# Estimates from a network trained on simulations for known or invented materials

ML-r2SCAN gives orthorhombic Cu3NiY4 in Pmm2 a highest plasma frequency ωp in any direction of 4.09 eV.
ML-r2SCAN gives Ti2IrPt5 in Pbam a highest plasma frequency ωp in any direction of 3.45 eV.
ML-r2SCAN predicts that tetragonal Au4In3Y in P4/mmm has a highest plasma frequency ωp in any direction of 6.53 eV.
ML-r2SCAN predicts that WRu2Ga3 in Cmcm has a highest plasma frequency ωp in any direction of 4.98 eV.
ML-r2SCAN gives tetragonal Al5PdRh4 in P4/mmm a highest plasma frequency ωp in any direction of 4.76 eV.
ML-r2SCAN gives La2MgPt2 in P4/mbm a highest plasma frequency ωp in any direction of 3.78 eV.
ML-r2SCAN predicts that monoclinic AuIrAs4 in P21/c has a highest plasma frequency ωp in any direction of 1.52 eV.
ML-r²SCAN+rVV10 gives monoclinic Y6AsTe3S2 in C2/m a highest plasma frequency ωp in any direction of 3.65 eV.